ML-r²SCAN+rVV10 gives Ni3IrSe8 (P-3m1, No. 164) an estimated VBM–CBM gap of 0.00 eV.